Estimates from a network trained on simulations.

ML-r2SCAN+rVV10 with HSE06 band edges run on single-layer ZrSe3/Au(110) (remark: this method failed a lab check) finished: n-type Schottky barrier height = 0.31 eV
ML-r2SCAN+rVV10 run on Ge0.38As0.31Te0.31 glass (remark: a learned potential made the glass) finished: density = 5.28 g cm⁻³
ML-HSE06 run on LuGa3O6(10-3) in P2_1/c, #14, from the bulk band edges finished: ionization potential = 8.31 eV
an ML model of a dielectric-dependent hybrid + SOC run on SrTiO3/Ba0.5Pb0.5Sn0.25Ti0.75O3 on CaSnO3(001) (remark: this method failed a lab check) finished: hole barrier from SrTiO3 into Ba0.5Pb0.5Sn0.25Ti0.75O3 = -0.47 eV
an ML model of the study of adsorption in HSE06+D4 (starting from r2SCAN's structures) run on Mg5Ta9P3N6(110) in C2/m, #12 finished: adsorption energy of sulfur from HSE06 with the D4 dispersion correction = -2.97 eV
ML-HSE06 run on BaWO4 in Cmcm, #63 finished: optical permittivity ε_opt = 4.04
ML-r2SCAN run on MgAg3Al2 in P4/mmm finished: bulk modulus = 92 GPa
ML-r2SCAN run on IrAl3Si6 in I4/mmm, #139 finished: predicted electronic band gap = 0.00 eV
ML-r2SCAN+rVV10 with HSE06 band edges run on Ag(001) on a SrMoO4(001) substrate finished: n-type Schottky barrier height = 0.81 eV
ML-r2SCAN run on Si0.56Hf0.24Ti0.2Ox glass (remark: a learned potential made the glass) finished: DC dielectric constant = 8.2
ML-HSE06 + SOC run on interface of AlAs with InGaAs (In fraction 0.25) (substrate: GaAs(110)) (remark: this method failed a lab check) finished: hole barrier from AlAs into In0.25Ga0.75As = -0.71 eV
ML-r2SCAN+rVV10 run on LiTmTe2 in R-3m, #166, evaluated at temperature T = 300 K finished: κ_lat without phonon-isotope scattering = 2.01 W/m·K
ML-r2SCAN run on GdHf3O in Cmcm, #63 finished: modulus of elasticity in shear = 64 GPa
ML-r2SCAN+rVV10 run on C7H6F2 in Ima2, #46 (remark: without LO-TO splitting) finished: ω_max(Γ) = 3206 cm-1
ML-HSE06 run on Ba4SeS3 in P6_3mc, #186 finished: formation energy from the elements = -2.25 eV atom⁻¹
ML-r2SCAN run on SrAl9BO16 in R3m, #160 finished: bulk modulus = 193 GPa